Q: What does ML-r2SCAN give for Al alloyed with Re (T = 400 K)?
A: The free energy of segregation to grain boundaries is -0.31 eV.

Q: What does ML-r2SCAN give for rhombohedral CaScY2 in R-3m, no. 166?
A: The predicted band gap is 0.00 eV.

Task: estimate the ML-r²SCAN+rVV10 with HSE06 band edges result for a cubic HfN (100)/monoclinic InGa3N4 (010) [wurtzite (11-20)] stack (remark: this method failed a lab check).
Answer: electron barrier 0.11 eV

Q: What does ML-r²SCAN+rVV10 give for tetragonal Ag2CdSnTe4 in I-4, no. 82 (remark: without LO-TO splitting)?
A: The highest zone-center phonon is 176 cm-1.

Q: What does ML-r2SCAN give for Cd3V on amorphous ZrO2 (remark: a learned potential made the glass; this method failed a lab check)?
A: The effective work function is 3.87 eV.

Q: What does ML-r2SCAN give for the (001) facet of tetragonal Ba3PtO4 in I4/mmm, no. 139?
A: The ionization potential is 1.88 eV.

Task: estimate the ML-r²SCAN+rVV10 with HSE06 band edges result for Sb2Te3 monolayer supported on PdTe2 (remark: this method failed a lab check).
Answer: electron barrier 0.10 eV

Q: What does ML-r²SCAN+rVV10 with HSE06 band edges give for a cubic LaZn (110)/orthorhombic YCuS2 (100) stack, coincidence cell 3 (remark: this method failed a lab check)?
A: The electron barrier is 0.43 eV.

Q: What does ML-r2SCAN give for CaRh2S4 in Fd-3m?
A: The shear modulus is 19.6 GPa.

Task: estimate the ML-r2SCAN result for orthorhombic Sr2Rh5Ga4 in Fmmm, no. 69.
Answer: predicted band gap 0.00 eV

Task: estimate the ML-r²SCAN on a learned potential's paths result for calcium vacancy hopping in orthorhombic Ca2SnO4 in Pbam, no. 55 (ion charge: 2, path: the easiest).
Answer: migration barrier 0.74 eV

Q: What does ML-r²SCAN+U give for Ba2NiTeO6 in C2/m?
A: The bulk modulus is 119 GPa.